Learned estimates of DFT results

ML-r²SCAN predicts that monoclinic MgS6Sn3 [P2_1/m] has a bulk modulus of 39 GPa.

ML-r²SCAN gives monoclinic CCsN5O2 [P2_1/c] a bulk modulus of 13 GPa.

ML-r²SCAN gives orthorhombic Co2Pt7Si2TaZn12 [Cmmm] a bulk modulus of 170 GPa.

ML-r²SCAN predicts that rhombohedral OsRe3Zr2 [R-3] has a bulk modulus of 261 GPa.

ML-r2SCAN+rVV10 predicts that CdBi4S7 [C2/m] has a bulk modulus of 39 GPa.

ML-r²SCAN predicts that tetragonal Cu2LaNi2 [I4/mmm] has a bulk modulus of 110 GPa.

ML-r²SCAN gives Hf3Co8Cu [R3m] a bulk modulus of 178 GPa.

ML-r²SCAN gives tetragonal Co3Cu2Hf3Sc2Si2 [I-4m2] a bulk modulus of 137 GPa.

ML-r²SCAN predicts that orthorhombic Ag3Ga4In7Pd21Si [Pmmn] has a bulk modulus of 143 GPa.

ML-r²SCAN gives cubic BRu6Zn2 [Fm-3m] a bulk modulus of 239 GPa.

ML-r²SCAN gives monoclinic As3CuGa3O12Pb [Pc] a bulk modulus of 89 GPa.

ML-r²SCAN gives orthorhombic PSc2Zn [Amm2] a bulk modulus of 98 GPa.

ML-r²SCAN predicts that rhombohedral Co3Ga2V3 [R3m] has a bulk modulus of 200 GPa.

ML-r2SCAN+U predicts that monoclinic O4RhV [C2/m] has a bulk modulus of 156 GPa.

ML-r²SCAN predicts that trigonal CuRh2 [P-3m1] has a bulk modulus of 241 GPa.

ML-r²SCAN gives rhombohedral CrMo3Zr2 [R-3m] a bulk modulus of 169 GPa.

ML-r²SCAN gives Sc2Sn6Ge5Ir4Rh2 [Ima2] a bulk modulus of 135 GPa.

ML-r²SCAN predicts that tetragonal AuNb2W [P4/nmm] has a bulk modulus of 206 GPa.

ML-r²SCAN gives monoclinic FeMnMo2Rh2 [Cm] a bulk modulus of 213 GPa.

ML-r²SCAN predicts that monoclinic Ag4Pt3Rh [C2/m] has a bulk modulus of 172 GPa.

ML-r²SCAN gives cubic MgNi3 [Pm-3m] a bulk modulus of 149 GPa.

ML-r²SCAN gives monoclinic H2O8P2SrZn [P2_1/c] a bulk modulus of 69 GPa.

ML-r²SCAN predicts that trigonal Fe4Hf2Si5 [P3m1] has a bulk modulus of 162 GPa.

ML-r2SCAN+U gives trigonal IrNbO6Rh [P-31c] a bulk modulus of 228 GPa.

ML-r2SCAN+U gives monoclinic AgF8GaSr2 [C2/m] a bulk modulus of 56 GPa.

ML-r2SCAN+rVV10 predicts that monoclinic AsLa2SiY4 [Pm] has a bulk modulus of 53 GPa.

ML-r²SCAN predicts that monoclinic AgLaMg11 [C2/m] has a bulk modulus of 44 GPa.

ML-r²SCAN predicts that tetragonal Ag11GdIn2Sn2 [P-4m2] has a bulk modulus of 85 GPa.

ML-r²SCAN gives SrAc2O4 [Imma] a bulk modulus of 91 GPa.

ML-r²SCAN predicts that monoclinic Ag6Ba7Ga2Mg [Cm] has a bulk modulus of 22 GPa.

ML-r²SCAN gives hexagonal Co2LaSi [P6_3/mmc] a bulk modulus of 97 GPa.

ML-r2SCAN+rVV10 predicts that monoclinic AsSb2Sc4Se [P2/m] has a bulk modulus of 80 GPa.